Task: estimate the ML-r2SCAN+U result for ZrNi7P6PbO27 (Pbam).
Answer: mean electron effective mass 6.8 electron masses

Q: What does ML-HSE06 + SOC give for the In0.25Al0.5625Ga0.1875As–In0.25Ga0.75As0.625P0.375 heterointerface, coherently strained to (001)-oriented GaAs (remark: this method failed a lab check)?
A: The hole barrier from the first layer into the second is -0.10 eV.

Task: estimate the ML-r²SCAN result for a (101)-oriented surface of Zr2ON2 (Fddd).
Answer: ionization potential 5.21 eV

Task: estimate the ML model of a dielectric-dependent hybrid + SOC result for the β-AlInxGa1−xO3 (x = 0.25)–β-(AlxIn1−x)2O3 (x = 0.75) heterointerface, coherently strained to (001)-oriented β-Ga2O3 (remark: this method failed a lab check).
Answer: hole barrier from the first layer into the second 0.12 eV

Task: estimate the ML-r²SCAN result for NiHf on amorphous SiO2 (remark: a learned potential made the glass; this method failed a lab check).
Answer: effective work function 3.79 eV

Q: What does ML-r²SCAN give for Li in the Pt matrix (T = 750 K)?
A: The free energy of segregation to grain boundaries is 0.03 eV.

Task: estimate the ML-r²SCAN result for Sc2Nb4In4Ga2Sb (P6/mmm).
Answer: plasma frequency 2.42 eV

Q: What does ML-r2SCAN+rVV10 give for K2ThI6 (C2/c)?
A: The hole mass is 2.24 m_e.